Surrogate-model predictions

surrogate r²SCAN+rVV10 run on chalcopyrite CaGeN₂(001)/monoclinic Bi₂O₃(101̄) stack finished: interfacial work of separation = 1.1 J m-2
surrogate r²SCAN+rVV10 run on hexagonal Nb₅N₆(0001)/cubic ZrRu(110) stack finished: interfacial work of separation = 2.8 J m-2
surrogate r²SCAN+rVV10 run on tetragonal TaMoN(001)/tetragonal Zr₂Si(001) stack finished: interfacial work of separation = 3.1 J m-2
surrogate r²SCAN+rVV10 run on tetragonal Pt₂Si(112)/tetragonal PrOCl(001) stack (remark: this method failed a lab check: work of separation) finished: interfacial work of separation = 0.4 J m-2
surrogate r²SCAN+rVV10 run on Pm-3m ScPt(110) on Cmcm CaAg(001) finished: interfacial work of separation = 1.7 J m-2
surrogate r²SCAN+rVV10 run on orthorhombic SrSn(010)/hexagonal ZnO(101̄0) stack (remark: this method failed a lab check: work of separation) finished: interfacial work of separation = 1.7 J m-2
surrogate r²SCAN+rVV10 run on P6/mmm BaAg5(10-10) on P42/nmc ZrO2(001) (remark: this method failed a lab check: work of separation) finished: interfacial work of separation = 0.9 J m-2
surrogate r²SCAN+rVV10 run on orthorhombic YGe(111)/face-centered cubic Pd(111) stack finished: interfacial work of separation = 3.5 J m-2
surrogate r²SCAN+rVV10 run on R32 Ni3S2(01-12) on Im-3m V(110) finished: interfacial work of separation = 4.1 J m-2
surrogate r²SCAN+rVV10 run on C2/m TaSb2(10-1) on Pm-3m TiIr3(100) finished: interfacial work of separation = 3.1 J m-2
surrogate r²SCAN+rVV10 run on tetragonal Ni₃P(110)/cubic InAs(100) stack (remark: this method failed a lab check: work of separation) finished: interfacial work of separation = 1.5 J m-2
surrogate r²SCAN+rVV10 run on Fm-3m Al(100) on P-421m BaTe3(001) (remark: this method failed a lab check: work of separation) finished: interfacial work of separation = 1 J m-2
surrogate r²SCAN+rVV10 run on Pnma ThSe2(101) on Pn-3m Cu2O(110) finished: interfacial work of separation = 0.9 J m-2
surrogate r²SCAN+rVV10 run on Fm-3m BaSe(100) on Pnma GeSe(100) finished: interfacial work of separation = 0.5 J m-2
surrogate r²SCAN+rVV10 run on Sc(0001) on ZnTiO3(0001) (ilmenite structure) (remark: this method failed a lab check: a work of adhesion's change between two substrates) finished: interfacial work of separation = 3.6 J m-2
surrogate r²SCAN+rVV10 run on hexagonal WSe₂(0001)/rhombohedral NiTiO₃(0001) stack finished: interfacial work of separation = 0.6 J m-2
surrogate r²SCAN+rVV10 run on B2 TbZn(100)/cubic YPt₃(100) stack finished: interfacial work of separation = 4.4 J m-2
surrogate r²SCAN+rVV10 run on hexagonal YSi₂(101̄1)/anosovite-type Ta₃N₅(001) stack (remark: this method failed a lab check: work of separation) finished: interfacial work of separation = 1.9 J m-2
surrogate r²SCAN+rVV10 run on Pm-3n Mo3Ge(111) on R-3m RbSmS2(0001) (remark: this method failed a lab check: work of separation) finished: interfacial work of separation = 0.4 J m-2
surrogate r²SCAN+rVV10 run on tetragonal TiAl(001)/CuAu-I-type MnPt(001) stack finished: interfacial work of separation = 5.1 J m-2
surrogate r²SCAN+rVV10 run on tetragonal AlInAs₂(100) [zincblende (110)]/mullite-type Bi₂Al₄O₉(100) stack finished: interfacial work of separation = 1.3 J m-2
surrogate r²SCAN+rVV10 run on tetragonal FePt(001)/cubic RuSe₂(100) stack (remark: this method failed a lab check: work of separation) finished: interfacial work of separation = 2.4 J m-2
surrogate r²SCAN+rVV10 run on hexagonal PtSb(101̄1)/cubic FeCo(110) stack finished: interfacial work of separation = 2.9 J m-2
surrogate r²SCAN+rVV10 run on monoclinic Nb₆C₅(021)/orthorhombic ScSi(010) stack finished: interfacial work of separation = 2.6 J m-2
surrogate r²SCAN+rVV10 run on α-Co₂Si(101)/cubic InP(111)B stack (remark: this method failed a lab check: work of separation) finished: interfacial work of separation = 3.1 J m-2
surrogate r²SCAN+rVV10 run on hexagonal V₂AlC(0001)/chalcopyrite CaGeN₂(110) stack (remark: this method failed a lab check: work of separation) finished: interfacial work of separation = 3 J m-2
surrogate r²SCAN+rVV10 run on Fd-3m LuRh2(110) on Pm-3m RuAl(111) finished: interfacial work of separation = 4.6 J m-2
surrogate r²SCAN+rVV10 run on tetragonal CaO₂(001)/cubic K₂O(111) stack finished: interfacial work of separation = 0.4 J m-2
surrogate r²SCAN+rVV10 run on P63/mmc MoSe2(0001) on Fdd2 PdF4(110) finished: interfacial work of separation = 0.6 J m-2
surrogate r²SCAN+rVV10 run on cubic YH₂(111)/hexagonal WN(0001) stack finished: interfacial work of separation = 4.4 J m-2
surrogate r²SCAN+rVV10 run on cubic CsCl(110)/orthorhombic PdSe₂(001) stack finished: interfacial work of separation = 0.3 J m-2
surrogate r²SCAN+rVV10 run on Ce(001)/Mg-terminated KMgF₃(001) (remark: this method failed a lab check: a work of adhesion's change between two substrates) finished: interfacial work of separation = 0.7 J m-2